{"formula": "Ag2IrF6", "sg": "No. 136", "xc": "ML-r2SCAN meta-GGA", "ΔEf [eV atom⁻¹]": -1.5}
{"formula": "amorphous Zr34In26Se40", "xc": "ML-r2SCAN+rVV10", "remark": "a learned potential made the glass", "elastic modulus (E) [GPa]": 54}
{"formula": "crystalline Cd gate electrode on a-Al2O3, with 4.5 interfacial O atoms per nm²", "xc": "ML-r2SCAN meta-GGA", "remark": "a learned potential made the glass; this method failed a lab check", "EWF [eV]": 5.2}
{"formula": "CaAg2F8", "sg": "No. 82", "xc": "ML-r2SCAN meta-GGA", "K0 [GPa]": 33}
{"formula": "Sc2SiAs", "sg": "No. 141", "case": "(100) facet", "xc": "ML-r2SCAN meta-GGA", "work function [eV]": 4.3}
{"formula": "La0.5Bi0.5LuO3/SrHf0.75Sn0.25O3 on PbHfO3(001)", "xc": "an ML model of a dielectric-dependent hybrid + SOC", "remark": "this method failed a lab check", "valence-band edge of La0.5Bi0.5LuO3 above that of SrHf0.75Sn0.25O3 [eV]": 1.4}
{"formula": "MgZnWO4Cl2", "sg": "No. 13", "xc": "ML-r2SCANh", "remark": "without LO-TO splitting", "ω_max(Γ) [cm^-1]": 927}
{"formula": "Sr3P2", "sg": "No. 12", "case": "H_i defect", "xc": "an ML model of the study of a defect (r2SCAN, against HSE06's band edges)", "remark": "further charges may be stable", "defect formation energy (DFE) with EF at the center of the band gap, under defect-favoring growth conditions [eV]": 0.7}
{"formula": "Pd3In2Se2", "sg": "No. 166", "xc": "ML-r2SCAN+D4", "ΔEf [eV atom⁻¹]": -0.5}
{"formula": "CeAu2Si2", "sg": "I4/mmm", "xc": "ML-r2SCAN meta-GGA", "predicted bandgap energy [eV]": 0.0}
{"formula": "P-3m1 MgAl2C2(10-11) on F-43m GaSb(110)", "xc": "ML-r2SCAN+rVV10 with HSE06 band edges", "valence-band edge of MgAl2C2 above that of GaSb [eV]": -0.4}
{"formula": "Tl6PbCl8", "sg": "No. 148", "xc": "ML-r2SCAN+rVV10", "hole effective mass mp* [m0]": 2.3}
{"formula": "Ba2SrSnS4", "sg": "No. 74", "case": "Sr_Ba defect", "xc": "ML-DD-RSH-CAM", "remark": "further charges may be stable", "(1+/0) donor level above the valence band [eV]": 0.2}
{"formula": "two-layer Zr2GePTe2", "xc": "ML-r2SCAN+rVV10", "remark": "this method failed a lab check", "interlayer separation energy [J m-2]": 0.41}
{"formula": "ZnAl2O4", "sg": "No. 227", "case": "Li_Zn defect", "xc": "ML-r2SCAN with HSE06 band edges", "remark": "further charges may be stable", "(0/1−) acceptor level above the valence band [eV]": 1.2}
{"formula": "melt-quenched amorphous Se57As30Sb13", "xc": "ML-r2SCAN+D3", "remark": "a learned potential made the glass", "ΔE_form [eV atom⁻¹]": -0.1}